{"compound": "Ba12Sn3PCN15", "space_group": "P42/n", "method": "ML-r²SCAN, quasi-harmonic to first order", "mean linear thermal expansion at 300 K by r2SCAN [10⁻⁶/K]": 13.6}
{"compound": "ordered Rb0.25Li0.5Na2.25Bi", "space_group": "P4/mmm", "method": "ML-r²SCAN+rVV10, quasi-harmonic to first order", "mean linear thermal expansion at 300 K by r2SCAN [10⁻⁶/K]": 38.3}
{"compound": "Ru3As2", "space_group": "P2/m", "method": "ML-r²SCAN, quasi-harmonic to first order", "mean linear thermal expansion at 300 K by r2SCAN [10⁻⁶/K]": 8.1}
{"compound": "Y2Ta3Mo8N13", "space_group": "Fm-3m", "method": "ML-r²SCAN, quasi-harmonic to first order", "mean linear thermal expansion at 300 K by r2SCAN [10⁻⁶/K]": 6.5}
{"compound": "TiPd5Au4", "space_group": "Cmmm", "method": "ML-r²SCAN, quasi-harmonic to first order", "mean linear thermal expansion at 300 K by r2SCAN [10⁻⁶/K]": 13.3}
{"compound": "CuMg30NiO32", "space_group": "P4/mmm", "method": "ML-r²SCAN, quasi-harmonic to first order", "mean linear thermal expansion at 300 K by r2SCAN [10⁻⁶/K]": 9.6}
{"compound": "lithium borocarbide", "space_group": "P6_3/mmc", "method": "ML-r²SCAN+rVV10, quasi-harmonic to first order", "mean linear thermal expansion at 300 K by r2SCAN [10⁻⁶/K]": 8.8}
{"compound": "Co3Ni2", "space_group": "P3m1", "method": "ML-r2SCAN meta-GGA", "mean linear thermal expansion at 300 K [ppm/K]": 12.0}
{"compound": "Mn7CoRh6", "space_group": "P1", "method": "ML-r²SCAN, quasi-harmonic to first order", "mean linear thermal expansion at 300 K by r2SCAN [10⁻⁶/K]": 11.0}
{"compound": "Li5Nd4Ge4O16F", "space_group": "I-4", "method": "ML-r²SCAN, quasi-harmonic to first order", "mean linear thermal expansion at 300 K by r2SCAN [10⁻⁶/K]": 11.2}
{"compound": "Ta4SrC3", "space_group": "P6_3/mmc", "method": "ML-r2SCAN meta-GGA", "mean linear thermal expansion at 300 K [ppm/K]": 5.7}
{"compound": "Sc3VO6", "space_group": "R-3", "method": "ML-r²SCAN+U", "mean linear thermal expansion at 300 K [ppm/K]": 6.9}